These calculated values have been blurred a little, so none is exact

Formula  Space group  Case  Functional  Remark  Result
polar orthorhombic hafnium dioxide  Pca2_1, no. 29  complex of a Hf vacancy defect and an O vacancy defect (VHf–VO)  approximate HSE06  v_Hf–v_O(-6) may not be converged; v_Hf(-4) may not be converged; v_Hf can rearrange into a lower defect  pairing energy ((Vac_Hf–Vac_O)^6- from Vac_Hf^4- + Vac_O^2-, positive = bound) -0.47 eV
sapphire (aluminium oxide)  -  complex of a F-for-O substitution and an O vacancy defect (FO–VO)  approximate HSE06  F_O–v_O(-2) has rearranged away from the named sites; at or just beyond a band edge in HSE06  (3-/2-) triple acceptor level below the conduction band -0.21 eV
wurtzite aluminum nitride  -  complex of a Ca-for-Al substitution and a Hf-for-Al substitution (CaAl–HfAl)  approximate HSE06  -  pairing energy ((Ca_Al–Hf_Al)^0 from Ca_Al^- + Hf_Al^+, positive = bound) 0.52 eV
wurtzite GaN  P63mc  Cd on Ga's site next to a vacancy of Ga  approximate HSE06  Cd_Ga–v_Ga(0) can rearrange into a lower defect; the host may rearrange around Cd_Ga–v_Ga(0); Cd_Ga–v_Ga can rearrange into a lower defect  (2-/0) transition level below the conduction band 1.77 eV
4H-SiC  P63mc  F on C's site next to Ti on Si's site  approximate HSE06  -  pairing energy (neutral pair from neutral constituents, positive = bound) 1.59 eV
monoclinic ZrO2  P21/c  La on Zr's site next to Nb on Zr's site  approximate HSE06  -  (-/0) acceptor level above the valence band 4.2 eV